The following values are all machine-learning estimates of the named functional's results, rather than calculations or measurements. Some random noise has been added.

Evaluating the trapping energy (energy released when the neutral cluster binds one more neutral interstitial) for one titanium atom in an interstitial position attached to a vacancy with three Sn on neighbouring lattice sites in diamond cubic Si (Fd-3m) with ML-predicted HSE gives 1.8 eV.
The entry for a vacant site bordered by one Be and one Se in substitutional positions in Ge records the ML-predicted HSE total binding energy (energy released on assembling the neutral cluster from isolated neutral defects) as about 3.6 eV.
Turning to the Pt–Zr complex (Pt_i–Zr_i) in Si (silicon), the ML-predicted HSE pairing energy (> 0 is attractive) for neutral pair from neutral constituents amounts to 1.3 eV.
Based on ML-predicted HSE, the binding energy (positive if they attract) (between neutral defects) for La on Si's site next to Mg on Si's site in zinc-blende SiGe (F-43m, an ordered alloy) is estimated at 0.7 eV.
The entry for a tin–boron defect pair (Sn(Ge)–B(i)) in zinc-blende GeSi (alloy with ordered site occupancy) records the ML-predicted HSE binding energy (positive if they attract) (between neutral defects) as about 0.1 eV.
For the (Sb_Si + Fe_Si) complex in zinc-blende GeSi (F-43m, no. 216, alloy in an ordered configuration), we find the ML-predicted HSE E_bind (neutral pair from neutral constituents, energy cost of separating the pair) to be 1.5 eV.
If you need the complex binding energy (neutral defects, energy released on pairing) for the $\mathrm{Cr_{Ge}}$-$\mathrm{N_{Ge}}$ complex in α-Ge, ML-predicted HSE gives about 2.15 eV.
For a substitutional Hf dopant next to Nb in an interstitial position (Hf_Si–Nbᵢ) in diamond cubic elemental silicon (#227), we find the ML-predicted HSE binding energy (positive if bound) for neutral defects to be 1.18 eV.
If ML-predicted HSE is used for Pd_{Si}–Be_{Si} in zinc-blende SiGe (ordered alloy structure), the resulting binding energy (positive if they attract) (between neutral defects) is 0.3 eV.
Our ML-predicted HSE estimate of the complex binding energy for neutral pair from neutral constituents (energy released on pairing) for the molybdenum–vacancy complex (Mo_{Ge}–V_{Ge}) in diamond-cubic germanium (Fd-3m, cubic) is 1.6 eV.
Method: ML-predicted HSE; property: interstitial-to-cluster binding energy; structure: the complex formed when titanium at an interstitial site joins a single In4V defect in diamond-cubic Ge (Fd-3m) (remark: all defects neutral); value: 1.7 eV.
With the ML-predicted HSE functional, the incremental interstitial binding energy for the dopant-decorated vacancy As4V in diamond-cubic Ge (Fd-3m) with the cobalt interstitial attached (remark: all defects neutral) works out to 2.5 eV.
Next is diamond cubic silicon containing one cobalt atom in an interstitial position attached to a vacant site bordered by three Ga in substitutional positions (remark: all defects neutral), where ML-predicted HSE puts the incremental interstitial binding energy at about 2.04 eV.
For the interstitial detachment energy (cost of moving the added interstitial far from the cluster, all species neutral) of an extra molybdenum atom between lattice sites added to the dopant-decorated vacancy B3V in Si, ML-predicted HSE yields 3.8 eV.
For the Be2ZnV cluster in diamond-cubic Ge (Fd-3m), ML-predicted HSE gives the total complex binding energy (summed formation energies of the neutral constituents minus that of the neutral cluster) as 2.4 eV.
ML-predicted HSE puts the interstitial trapping energy (energy before capture minus energy after, neutral charge states throughout) for one hafnium atom in an interstitial position attached to a single Se3V defect in Si-I at 2.1 eV.
